Surrogate-model predictions

crystal, system, method, kinetic barrier to long-range diffusion [eV]
SiC, "F_C–V_C complex in the -1 charge state, 4H", surrogate r2SCAN, 3.7